Approximate values: calculated results with some random noise added.

Within approximate r2SCAN+rVV10 with HSE06 band edges, the valence band discontinuity ΔE_v (positive if higher in GaSe) for 1L-PtSTe/1L-GaSe (remark: this method failed a lab check: barrier for holes) comes to -1.2 eV.
In the approximate r2SCAN+rVV10 with HSE06 band edges description of 1L-MoTeSe/1L-ZrSSe (remark: this method failed a lab check: barrier for holes), the valence band discontinuity ΔE_v (positive if higher in ZrSSe) is -0.03 eV.
Q: What is the approximate r2SCAN+rVV10 with HSE06 band edges valence band discontinuity ΔE_v (positive if higher in MoSeS) for SnSe on MoSeS (remark: this method failed a lab check: barrier for holes)? A: -1.7 eV.
What does approximate r2SCAN+rVV10 with HSE06 band edges give for the valence band discontinuity ΔE_v (positive if higher in HfS2) of GeH on HfS2 (remark: unreliable, as it has next to no gap; this method failed a lab check: barrier for holes)? about -1.54 eV.
Approximate r2SCAN+rVV10 with HSE06 band edges valence band discontinuity ΔE_v (positive if higher in PbFI) for LaOCl on PbFI (remark: this method failed a lab check: barrier for holes): 1.46 eV.
If you need the valence band discontinuity ΔE_v (positive if higher in SnSe2) for 1L-PtSe2/1L-SnSe2 (remark: this method failed a lab check: barrier for holes), approximate r2SCAN+rVV10 with HSE06 band edges gives -0.9 eV.
When 1L-HfNBr/1L-BiTeCl (remark: this method failed a lab check: barrier for holes) is treated with approximate r2SCAN+rVV10 with HSE06 band edges, the valence band discontinuity ΔE_v (positive if higher in BiTeCl) is 0.4 eV.
Entry for In2Se3-tet on GaSe (remark: this method failed a lab check: barrier for holes): approximate r2SCAN+rVV10 with HSE06 band edges valence band discontinuity ΔE_v (positive if higher in GaSe) = -1.0 eV.
In approximate r2SCAN+rVV10 with HSE06 band edges, the valence band discontinuity ΔE_v (positive if higher in Bi2Te2S) associated with 1L-HfS2/1L-Bi2Te2S (remark: this method failed a lab check: barrier for holes) is about 1.9 eV.
Note on 1L-Bi2Te2Se/1L-MoS2 (remark: this method failed a lab check: barrier for holes): valence band discontinuity ΔE_v (positive if higher in MoS2) with approximate r2SCAN+rVV10 with HSE06 band edges is about -0.58 eV.
The approximate r2SCAN+rVV10 with HSE06 band edges valence band discontinuity ΔE_v (positive if higher in GeH) for MoTe2 on GeH (remark: this method failed a lab check: barrier for holes) is about -0.31 eV.
For HgI2 on MoSSe (remark: this method failed a lab check: barrier for holes), approximate r2SCAN+rVV10 with HSE06 band edges gives the valence band discontinuity ΔE_v (positive if higher in MoSSe) as about 0.62 eV.
Approximate r2SCAN+rVV10 with HSE06 band edges valence band discontinuity ΔE_v (positive if higher in MoTe2) for 1L-WSSe/1L-MoTe2 (remark: this method failed a lab check: barrier for holes): about 0.2 eV.
The approximate r2SCAN+rVV10 with HSE06 band edges data give the valence band discontinuity ΔE_v (positive if higher in HfSeS) for 1L-W0.75Mo0.25S2/1L-HfSeS (remark: this method failed a lab check: barrier for holes) as -0.34 eV.
